Compound  Symmetry  Functional  Result
sodalite-type Sr₄Al₆O₁₂Te  -  ML-HSE06  clamped-ion dielectric permittivity ε(∞) 2.87
Sr2PdIrO6  C2/m  ML-r2SCAN and HSE06  clamped-ion dielectric permittivity ε(∞) 6.84
monoclinic Ga₅Co₂B₃O₁₅  Pc  ML-r2SCAN  high-frequency dielectric constant ε∞ (r2SCAN) 4.33
rhombohedral Y₂(TeO₄)₃  R-3c  ML-r2SCAN  high-frequency dielectric constant ε∞ (r2SCAN) 3.08